Estimates, from a fitted model

The ML-estimated shear modulus μ of Bi2Ca3 is on the order of 19.8 GPa.
The ML-estimated shear modulus μ of CCu4O15Sm6 is on the order of 52 GPa.